Output of a DFT surrogate for possibly hypothetical materials:

ML-r²SCAN with HSE06 band edges run on Pt7Cu/silicon(110) interface, with segregated S (remark: this method failed a lab check) finished: electron injection barrier = 0.49 eV
ML-r²SCAN with HSE06 band edges run on dimolybdenum boride/diamond(001) interface (remark: this method failed a lab check) finished: electron injection barrier = 4.13 eV
ML-r²SCAN with HSE06 band edges run on Ni2In3/diamond(001) interface (remark: this method failed a lab check) finished: electron injection barrier = 4.44 eV
ML-r²SCAN with HSE06 band edges run on Pd2Ge on 4H-SiC(0001) (remark: this method failed a lab check) finished: electron injection barrier = 1.53 eV
ML-r²SCAN with HSE06 band edges run on MgEr on ZnSe(001) (remark: this method failed a lab check; 4f levels left out) finished: electron injection barrier = 0.47 eV
ML-r²SCAN with HSE06 band edges run on scandium trialuminide/zinc oxide (000-1) interface (remark: this method failed a lab check) finished: electron injection barrier = -0.13 eV
ML-r²SCAN with HSE06 band edges run on calcium monosilicide/α-Ga2O3(0001) interface (remark: this method failed a lab check) finished: electron injection barrier = -0.08 eV
ML-r²SCAN with HSE06 band edges run on Ag3Sn/3C-SiC(110) interface (remark: this method failed a lab check) finished: electron injection barrier = 0.60 eV
ML-r²SCAN with HSE06 band edges run on IrGa on H-terminated diamond(111) (remark: this method failed a lab check) finished: electron injection barrier = 4.78 eV
ML-r²SCAN with HSE06 band edges run on HfPt3 on AlGaSb2(110) (remark: this method failed a lab check) finished: electron injection barrier = 0.46 eV
ML-r²SCAN with HSE06 band edges run on V3Rh/3C-SiC(110) interface (remark: this method failed a lab check) finished: electron injection barrier = 0.42 eV
ML-r²SCAN with HSE06 band edges run on Nb2Se3/SiGe(110) interface (remark: this method failed a lab check) finished: electron injection barrier = 0.60 eV